Q: What does ML-r2SCAN meta-GGA give for MgMnPt2O6 (#65)?
A: The hole mass is 2.39 m_e.

Task: estimate the ML-r2SCAN meta-GGA result for InRuO4 (P21/c).
Answer: hole mass 3.19 m_e

Q: What does ML-r2SCAN+rVV10 give for Ca10As2S7 (#12)?
A: The hole mass is 0.76 m_e.

Q: What does ML-r2SCAN meta-GGA give for Na2Zn(SO4)2·2H2O (#14)?
A: The hole mass is 5.5 m_e.

Task: estimate the ML-r2SCAN+U result for YAsO4 (Cm).
Answer: hole mass 3.9 m_e

Task: estimate the ML-r2SCAN meta-GGA result for Gd3BiO7 (#63).
Answer: hole mass 2.02 m_e

Q: What does ML-r2SCAN meta-GGA give for GaNbO3 (#12)?
A: The hole mass is 1.71 m_e.

Task: estimate the ML-HSE06 with spin-orbit coupling where it matters, averaged at 300 K, over all directions result for AlVN2 (#194).
Answer: mean hole mass in HSE06 0.62 mₑ

Task: estimate the ML-r2SCAN meta-GGA result for K2TlAlO4 (#10).
Answer: hole mass 1.91 m_e

Task: estimate the ML-r2SCAN meta-GGA result for NaSrGaN2 (C2/m).
Answer: hole mass 1.99 m_e

Q: What does ML-r2SCAN+rVV10 give for Li2PbS2 (#14)?
A: The hole mass is 0.84 m_e.

Task: estimate the ML-r2SCAN+U result for ZnCo2Mn3(AsO4)6 (#1).
Answer: hole mass 8.0 m_e

Task: estimate the ML-r2SCAN meta-GGA result for CsAs3O8 (#15).
Answer: hole mass 3.9 m_e

Q: What does ML-r2SCAN, averaged at 300 K, over all directions give for NaPaO2 (P63/mmc)?
A: The mean hole mass is 4.3 mₑ.

Q: What does ML-r2SCAN+U give for Li4CrGeF6 (#5)?
A: The hole mass is 6.0 m_e.

Task: estimate the ML-r2SCAN+rVV10 result for GaSiTe3 (#12).
Answer: hole mass 0.63 m_e

Task: estimate the ML-r2SCAN+rVV10 result for H20C25Br2N3O5F2 (#63).
Answer: hole mass 6.8 m_e

Task: estimate the ML-r2SCAN meta-GGA result for NaSrIrH6 (#216).
Answer: hole mass 27.2 m_e

Task: estimate the ML-r2SCAN meta-GGA result for LaIZn2P2O2 (C2/c).
Answer: hole mass 0.66 m_e

Q: What does ML-r2SCAN meta-GGA give for NaPaN2 (#166)?
A: The hole mass is 1.36 m_e.

Q: What does ML-r2SCAN+rVV10 give for GaSiS3 (#162)?
A: The hole mass is 1.11 m_e.

Task: estimate the ML-r2SCAN meta-GGA result for Mg4Ti5SiO16 (#8).
Answer: hole mass 5.0 m_e

Task: estimate the ML-r2SCAN+rVV10 result for TlMgYCl6 (P-31c).
Answer: hole mass 1.00 m_e

Task: estimate the ML-r2SCAN+rVV10 result for N16H28I2Pt (#2).
Answer: hole mass 10.7 m_e

Task: estimate the ML-r2SCAN+U result for LiCr3FeO6 (#167).
Answer: hole mass 9.9 m_e

Task: estimate the ML-r2SCAN meta-GGA result for WFe15P64 (#1).
Answer: hole mass 4.0 m_e

Q: What does ML-r2SCAN meta-GGA give for AlSF6 (#166)?
A: The hole mass is 11.5 m_e.

Task: estimate the ML-r2SCAN meta-GGA result for In3NdO6 (#206).
Answer: hole mass 4.2 m_e

Q: What does ML-r2SCAN+rVV10 give for CuS6Cl2 (P-1)?
A: The hole mass is 4.6 m_e.

Q: What does ML-r2SCAN+rVV10 give for RbNaSn2Cl6 (#146)?
A: The hole mass is 1.07 m_e.

Task: estimate the ML-r2SCAN+rVV10 result for SmBiS3 (#11).
Answer: hole mass 0.88 m_e

Q: What does ML-r2SCAN+rVV10 give for Mn13H13Br3O3 (#2)?
A: The hole mass is 7.3 m_e.